Estimated by a model fitted to DFT

We ran estimated r2SCAN+rVV10 on an α-V3S (110)/cubic AuZn (111) junction and found that its work of separation is 2.31 J/m².

We ran estimated r2SCAN+rVV10 on RuAl (110) on a rutile-type MgF2 (100) substrate (remark: this method failed a lab check: a work of adhesion's change between two substrates) and found that its work of separation is 0.39 J/m².

We ran estimated r2SCAN+rVV10 on P42/mnm V8N(100) on I41/amd ThCl4(001) (remark: this method failed a lab check: work of separation) and found that its work of separation is 1.28 J/m².

We ran estimated r2SCAN+rVV10 on a tetragonal MoSi2 (101)/cubic CsAu (110) junction (remark: this method failed a lab check: work of separation) and found that its work of separation is 1.28 J/m².

We ran estimated r2SCAN+rVV10 on a hexagonal Cd (0001)/cubic LuMg (100) junction and found that its work of separation is 2.19 J/m².

When a cubic ZnS (111)A/tetragonal Bi2O2Se (101) junction is calculated with estimated r2SCAN+rVV10, the work of separation is 0.63 J/m².

When Au (001) on a K2NiF4-type Sr2TiO4 (001) substrate is calculated with estimated r2SCAN+rVV10 (remark: this method failed a lab check: a work of adhesion's change between two substrates), the work of separation is 0.87 J/m².

We ran estimated r2SCAN+rVV10 on a tetragonal Na2HgO2 (001)/rhombohedral Ba2PCl (10-14) junction and found that its work of separation is 0.58 J/m².

When CoAl(110) on Ta-ended TaB2(0001) (aluminium diboride structure) is calculated with estimated r2SCAN+rVV10 (remark: this method has passed no lab check, and failed one on pairs that react), the work of separation is 4.95 J/m².

We ran estimated r2SCAN+rVV10 on a cubic LaPd3 (111)/cubic CoSi2 (111) junction and found that its work of separation is 2.65 J/m².

When a hcp Lu (10-10)/orthorhombic Ni2Ge (001) junction is calculated with estimated r2SCAN+rVV10, the work of separation is 4.25 J/m².

When a tetragonal WSi2 (001)/rhombohedral Ba2PCl (10-14) junction is calculated with estimated r2SCAN+rVV10 (remark: this method failed a lab check: work of separation), the work of separation is 1.32 J/m².

We ran estimated r2SCAN+rVV10 on an orthorhombic ZrGe2 (010)/cubic TiC (100) junction and found that its work of separation is 2.36 J/m².

When a fluorite-type PrH2 (111)/cubic SrMg (110) junction is calculated with estimated r2SCAN+rVV10, the work of separation is 0.94 J/m².

When a cubic Ca (110)/trigonal MgO2H2 (0001) junction is calculated with estimated r2SCAN+rVV10 (remark: this method failed a lab check: work of separation), the work of separation is 0.7 J/m².

We ran estimated r2SCAN+rVV10 on F-43m TiCoSb(110) on Pnma CaSc2O4(001) and found that its work of separation is 1.27 J/m².